Surrogate-model predictions

4H-SiC (space group P63mc), Zn on Si's site next to interstitial Fe by estimated HSE06 => binding energy (positive if they attract) (Zn_Si(0) + Fe_i(+1) → Zn_Si–Fe_i(+1)) 1.82 eV
ferroelectric orthorhombic hafnium dioxide, manganese substitutional on hafnium paired with a titanium substitutional on hafnium by surrogate HSE06 => binding energy (positive if they attract) (Fermi level at the conduction band's bottom) -0.72 eV